crystal; space group; case; method; result
ZnSe2; Pna21; -; ML-r²SCAN+rVV10; average lattice thermal conductivity κL at 300 K without isotope scattering (Boltzmann transport equation, r2SCAN) 4 W/mK
Ca7TiAs6O18; R-3, no. 148; at 300 K; ML-DFT-r2SCAN; lattice thermal conductivity without isotope scattering 2.2 W/mK
KAgPS3; C2/c; temperature: 300; ML-DFT-r2SCAN; average lattice thermal conductivity κL at 300 K without isotope scattering (Boltzmann transport equation, r2SCAN) 0.5 W/mK
C14H16N2O; P-1, no. 2; -; ML-DFT-r2SCAN; average lattice thermal conductivity κL at 300 K without isotope scattering (Boltzmann transport equation, r2SCAN) 1.6 W/mK
nickel gadolinium oxide (NiGd2O4); Pnma, no. 62; at 300 K; ML-DFT-r2SCAN; lattice thermal conductivity without isotope scattering 4 W/mK
BiSb3Te6; R-3m, no. 166; temperature: 300; ML-r²SCAN+rVV10; average lattice thermal conductivity κL at 300 K without isotope scattering (Boltzmann transport equation, r2SCAN) 1.2 W/mK
barium monoxide; I4/mcm, no. 140; at 300 K; ML-DFT-r2SCAN; lattice thermal conductivity without isotope scattering 3.0 W/mK
calcium magnesium lead oxide (CaMgPbO4); Pnma, no. 62; -; ML-DFT-r2SCAN; average lattice thermal conductivity κL at 300 K without isotope scattering (Boltzmann transport equation, r2SCAN) 5 W/mK
Rb3SbSe4; R3c; at 300 K; ML-r²SCAN+rVV10; lattice thermal conductivity without isotope scattering 0.28 W/mK
NbCu3Te2Se2; Cmm2, no. 35; at 300 K; ML-DFT-r2SCAN; lattice thermal conductivity without isotope scattering 5 W/mK
barium lanthanum nickel selenide (BaLaNiSe3); Cmcm, no. 63; at 300 K; ML-r²SCAN+rVV10; lattice thermal conductivity without isotope scattering 1.3 W/mK
lanthanum ytterbium sulfide (LaYbS3); Pnma, no. 62; -; ML-r²SCAN+rVV10; average lattice thermal conductivity κL at 300 K without isotope scattering (Boltzmann transport equation, r2SCAN) 2.3 W/mK
TaY9N2O21; Pmna, no. 53; -; ML-DFT-r2SCAN; average lattice thermal conductivity κL at 300 K without isotope scattering (Boltzmann transport equation, r2SCAN) 2.9 W/mK
MgLa2CO6; R-3, no. 148; at 300 K; ML-DFT-r2SCAN; lattice thermal conductivity without isotope scattering 2.8 W/mK
magnesium manganese(III) oxide; I4_1/amd, no. 141; at 300 K; ML-r²SCAN+U; lattice thermal conductivity without isotope scattering 21 W/mK
Cu3B7O13Br; F-43c; at 300 K; ML-DFT-r2SCAN; lattice thermal conductivity without isotope scattering 2.1 W/mK